Estimated by a model fitted to DFT

3C-SiC (F-43m), complex of the Na interstitial and one Te atom in place of a host C atom at nearest-neighbour separation
functional: ML-HSE06
remark: shallow levels aren't counted
location of ε(+3/+1) above the valence band edge: 2.02 eV

Si3N4, Se_N–V_N complex carrying total charge -2, β-phase
functional: estimated r2SCAN
kinetic barrier to long-range diffusion: 4.97 eV

zinc-blende SiGe (F-43m), Sb on the Si sublattice directly beside W substituting for Ge, an ordered alloy
functional: ML-estimated HSE06
binding energy when E_F lies at mid-gap: 0.28 eV

ZrO2, 0 state of C_i, monoclinic
functional: ML-estimated r2SCAN
kinetic barrier to long-range diffusion: 2.09 eV

wurtzite GaN (P63mc), nearest-neighbor pair of Ca replacing a Ga atom and an Ag atom occupying a Ga site
functional: ML-predicted HSE06
remark: shallow levels aren't counted
location of ε(-1/-2) above the valence band edge: 1.38 eV

silicon, substitutional Sb on the Si sublattice next to a Cr interstitial
functional: ML-HSE06
complex binding energy with E_F at mid-gap: -0.36 eV

monoclinic HfO2 (P21/c), complex of Be on the Hf site and Te replacing an O atom
functional: ML-HSE06
remark: shallow levels aren't counted
distance of the 0/-2 level below the conduction band: 2.85 eV

diamond, Be in place of one C atom paired with a Cr interstitial
functional: surrogate HSE06
defect-pair binding energy for Be_C(-1) + Cr_i(+2) → Be_C–Cr_i(+1): 5.05 eV

cubic Y2O3 (Ia-3), P atom occupying an O site paired with Ti in place of one Y atom
functional: ML-estimated HSE06
remark: shallow levels aren't counted
(-1/-2) level measured from the valence band maximum: 5.31 eV

zinc-blende GaAs (F$\bar{4}$3m), Ga self-interstitial adjacent to vanadium at an interstitial site
functional: surrogate HSE06
complex binding energy (positive means attraction) for Fermi energy at the valence band edge: -0.87 eV

CdTe (F-43m), Se_Te–V_Te complex, q = +2, zinc-blende
functional: ML-estimated r2SCAN
energy barrier for diffusion (excluding formation): 1.43 eV

molybdenite (MoS2) (P63/mmc), single Ni interstitial directly beside C on the Mo sublattice
functional: estimated HSE06
remark: shallow levels aren't counted
transition level above valence band (0/-1): 0.73 eV

α-Al2O3, Cu atom at an interstitial site next to interstitial Cu
functional: surrogate HSE06
binding energy of the neutral pair: 2.69 eV

orthorhombic YF3, B interstitial, q = +3
functional: estimated r2SCAN
kinetic barrier to long-range diffusion: 0.88 eV

tungstenite (WS2) (P63/mmc), Se on S's site next to Si on W's site
functional: surrogate HSE06
binding energy for all-neutral constituents: -0.06 eV

wurtzite AlN, Ca on the Al site beside Ag replacing an Al atom
functional: ML-predicted HSE06
remark: shallow levels aren't counted
+1/0 thermodynamic level (from VBM): 0.56 eV

h-BN, nearest-neighbour configuration of Mg occupying one B site and Se occupying one N site
functional: surrogate HSE06
binding energy (positive if they attract) (Mg_B(-1) + Se_N(+1) → Mg_B–Se_N(0)): 1.9 eV

β-Ga2O3, Re-on-Ga substitution in the first coordination shell of the Mo-on-Ga substitution
functional: surrogate HSE06
pair binding energy at total charge +3: -0.71 eV

Hf0.5Zr0.5O2 in hafnia's polar orthorhombic form, with Hf and Zr in alternate (001) planes, one La atom in place of a host Hf atom adjacent to Fe on the Hf sublattice
functional: estimated HSE06
complex binding energy for total charge -1: 0.4 eV

B4 ZnO, first-neighbour pair formed by a single F interstitial and the C_O substitutional defect
functional: ML-estimated HSE06
binding energy (positive if they attract) (C_O(+2) + F_i(+1) → C_O–F_i(+3)): 3.74 eV

bixbyite In2O3 (Ia-3), La on In's site next to interstitial Cr
functional: ML-HSE06
remark: shallow levels aren't counted
transition level for +3/+2 relative to the VBM: 1.35 eV

Ge-I, N on Ge's site next to interstitial Cl
functional: estimated HSE06
neutral complex dissociation energy: 2.17 eV

α-quartz SiO2 (P3221), complex of a Br_O substitution and a Sn atom occupying a Si site
functional: estimated HSE06
remark: shallow levels aren't counted
E(+2/+1) − E_VBM: 0.16 eV

zircon, ZrSiO4, Ca_Zr-Y_Zr complex
functional: ML-estimated HSE06
binding energy (positive if they attract) (Ca_Zr(0) + Y_Zr(0) → Ca_Zr–Y_Zr(0)): 0.51 eV

zinc-blende GaSb, W-on-Ga substitution and Sr occupying one Ga site side by side
functional: ML-HSE06
binding energy for all-neutral constituents: 0.83 eV